Surrogate-model predictions

monoclinic Ga2O3, N on O's site next to interstitial O
functional: surrogate HSE06
binding energy (positive if they attract) (N_O(0) + O_i(0) → N_O–O_i(0)): 0.65 eV

zinc-blende GaAs, F occupying one As site as a nearest neighbour of Si at a site normally held by As
functional: ML-estimated HSE06
binding energy (positive if they attract) (F_As(+2) + Si_As(-1) → F_As–Si_As(+1)): 0.65 eV